Surrogate-model predictions

Q: What does surrogate HSE06 hybrid DFT give for Au on Ge's site next to B on Ge's site in diamond-cubic Ge (Fd-3m)?
A: The binding energy Eb (> 0 is attractive) for Fermi energy at the valence band edge is 0.07 eV.

Task: estimate the ML-HSE06 hybrid DFT result for the copper–titanium complex (Cuᵢ–Ti_Hf) in monoclinic HfO₂ (P2₁/c, no. 14).
Answer: binding energy Eb (> 0 is attractive) for Ti_Hf⁻² + Cuᵢ⁻¹ ⇌ (Ti_Hf–Cuᵢ)⁻³ -0.08 eV

Task: estimate the ML-predicted HSE06 hybrid DFT result for C on Ti's site next to Ca on Ti's site in tetragonal SrTiO3 (I4/mcm).
Answer: binding energy Eb (> 0 is attractive) for Fermi level at the host's own trapped hole's level 0.64 eV

Task: estimate the estimated HSE06 hybrid DFT result for the indium–boron complex (In_Si–B_Si) in zinc-blende SiGe (alloy in an ordered configuration).
Answer: binding energy Eb (> 0 is attractive) for Fermi energy at the conduction band edge -0.18 eV

Q: What does surrogate HSE06 hybrid DFT give for the manganese–fluorine complex (Mn_Sn–F_O) in rutile SnO₂?
A: The binding energy Eb (> 0 is attractive) for F_O⁺¹ + Mn_Sn⁻¹ ⇌ (F_O–Mn_Sn)⁰ is 0.78 eV.

Q: What does ML-HSE06 hybrid DFT give for the lithium–boron complex (Liᵢ–B_C) in cubic diamond (C)?
A: The binding energy Eb (> 0 is attractive) for B_C⁻¹ + Liᵢ⁺¹ ⇌ (B_C–Liᵢ)⁰ is 1.53 eV.

Task: estimate the estimated HSE06 hybrid DFT result for the scandium–rhenium complex (Sc_W–Re_W) in 2H-WS₂.
Answer: binding energy Eb (> 0 is attractive) for Fermi energy at mid-gap 1.04 eV

Q: What does estimated HSE06 hybrid DFT give for the nitrogen–lithium complex (N_O–Li_Mg) in MgO?
A: The binding energy Eb (> 0 is attractive) for Li_Mg⁻¹ + N_O⁺¹ ⇌ (Li_Mg–N_O)⁰ is 0.87 eV.